# Approximate values from a learned model for possibly hypothetical materials (not first-principles results)

Formula & Symmetry & Method & Surface formation energy [J/m2] \\
\hline
monoclinic ZnHgCuSe3(0 0 1) & C2/m, no. 12 & ML-r2SCAN+rVV10 & 0.28 \\